Estimated by a model fitted to DFT

According to ML-predicted r2SCAN+rVV10, delafossite PtCoO2(11-20) grown on cubic TaN(100) has a work of separation of 3.01 J/m². According to ML-predicted r2SCAN+rVV10, orthorhombic Hf3AlN(021) grown on trigonal SrMg2N2(0001) (remark: this method failed a lab check: work of separation) has a work of separation of 2.08 J/m². According to ML-predicted r2SCAN+rVV10, cubic antiperovskite Ca3PN(110) grown on trigonal SiO2(10-11) has a work of separation of 2.44 J/m². According to ML-predicted r2SCAN+rVV10, tetragonal Co2B(211) grown on bcc K(100) has a work of separation of 1.39 J/m². At the ML-predicted r2SCAN+rVV10 level, P63/mmc RhTe(10-10) on P63/mmc Pt2Si3(10-10) shows a work of separation of 1.34 J/m². According to ML-predicted r2SCAN+rVV10, cubic ScAl3(111) grown on β′-NbRu(101) has a work of separation of 3.57 J/m². At the ML-predicted r2SCAN+rVV10 level, Ta(110) bonded to RuO2(110) (remark: this method has passed no lab check, and failed one on pairs that react) shows a work of separation of 4.76 J/m². At the ML-predicted r2SCAN+rVV10 level, P42/nmc HgI2(001) on I-42d CuGaTe2(110) shows a work of separation of 0.24 J/m². At the ML-predicted r2SCAN+rVV10 level, R-3c ZnCO3(10-14) on I4/mmm CaO2(001) shows a work of separation of 0.41 J/m². According to ML-predicted r2SCAN+rVV10, cubic Ge(110) grown on tetragonal PbClF(001) has a work of separation of 0.25 J/m². According to ML-predicted r2SCAN+rVV10, cubic LaMg(110) grown on hexagonal BN(0001) (remark: this method failed a lab check: work of separation) has a work of separation of 0.45 J/m². At the ML-predicted r2SCAN+rVV10 level, hexagonal Mg(0001) grown on hexagonal NbAu2(10-10) shows a work of separation of 2.73 J/m². At the ML-predicted r2SCAN+rVV10 level, F-43m YNiBi(110) on P21/m ZrS3(001) shows a work of separation of 1.1 J/m². At the ML-predicted r2SCAN+rVV10 level, cubic Sc3InN(110) grown on cubic Nb3Ge(110) shows a work of separation of 3.04 J/m². At the ML-predicted r2SCAN+rVV10 level, fcc Pt(111) grown on cubic Xe(100) (remark: this method failed a lab check: work of separation) shows a work of separation of 0.3 J/m². According to ML-predicted r2SCAN+rVV10, Zn(0001) bonded to Zr-terminated ZrB2(0001) (remark: this method has passed no lab check, and failed one on pairs that react) has a work of separation of 3.2 J/m². At the ML-predicted r2SCAN+rVV10 level, ε-GaSe(0001) grown on hexagonal perovskite Ba5Ta4O15(0001) shows a work of separation of 0.29 J/m². According to ML-predicted r2SCAN+rVV10, orthorhombic YGe(111) grown on orthorhombic SrNbO3(010) has a work of separation of 1.75 J/m². According to ML-predicted r2SCAN+rVV10, cubic CsF(100) grown on cubic KCl(100) has a work of separation of 0.39 J/m². According to ML-predicted r2SCAN+rVV10, bcc Mo(111) grown on cubic ScPt(110) has a work of separation of 3.21 J/m². At the ML-predicted r2SCAN+rVV10 level, tetragonal YPO4(100) grown on InSe(0001) [P63/mmc] shows a work of separation of 0.28 J/m². At the ML-predicted r2SCAN+rVV10 level, P6/mmm TaB2(10-11) on Pa-3 PdAs2(110) shows a work of separation of 1.87 J/m². At the ML-predicted r2SCAN+rVV10 level, Pt(111) bonded to Nb2O5(110) (remark: this method failed a lab check: a work of adhesion's change between two substrates) shows a work of separation of 1.11 J/m². At the ML-predicted r2SCAN+rVV10 level, hexagonal Ti(0001) grown on tetragonal CoGa3(001) shows a work of separation of 3.92 J/m². According to ML-predicted r2SCAN+rVV10, Fm-3m Al(111) on Pm-3m CsPbF3(110) (remark: this method failed a lab check: work of separation) has a work of separation of 0.73 J/m². According to ML-predicted r2SCAN+rVV10, P21/m Bi2In4S9(100) on F-43m CuCl(110) has a work of separation of 0.38 J/m². According to ML-predicted r2SCAN+rVV10, fluorite-type PtIn2(110) grown on cubic HoTe(100) has a work of separation of 1.38 J/m². At the ML-predicted r2SCAN+rVV10 level, P-3m1 Ta2C(01-11) on I-42d AgGaTe2(110) (remark: this method failed a lab check: work of separation) shows a work of separation of 1.65 J/m². At the ML-predicted r2SCAN+rVV10 level, cubic YIr2(110) grown on cubic Rb2S(110) (remark: this method failed a lab check: work of separation) shows a work of separation of 1.31 J/m². According to ML-predicted r2SCAN+rVV10, β-WP2(021) grown on C40 TaGe2(10-11) has a work of separation of 2.06 J/m². According to ML-predicted r2SCAN+rVV10, cubic LaP(100) grown on cubic TiPtSn(100) has a work of separation of 2.13 J/m². At the ML-predicted r2SCAN+rVV10 level, monoclinic MoO2(100) grown on tetragonal La2Pd2O5(110) (remark: this method failed a lab check: work of separation) shows a work of separation of 1.67 J/m².